Task: estimate the ML-r2SCAN+rVV10 with HSE06 band edges result for the MgAl2O4 (001) (spinel structure)–TiN (001) interface.
Answer: barrier height Φ_Bn 2.08 eV

Q: What does ML-hybrid DFT (HSE06) give for LiTa8Cu3As4Se8 (P63/mmc)?
A: The predicted electronic band gap is 0.00 eV.

Task: estimate the ML-r2SCAN with HSE06 band edges result for the AlAs (001)–Ni2Ga3 interface (remark: this method failed a lab check).
Answer: barrier height Φ_Bn 0.90 eV

Task: estimate the ML-r2SCAN+rVV10 result for an YScO3 (001)/Ba5Sb4 (001) junction (remark: this method failed a lab check).
Answer: work of separation 0.81 J/m2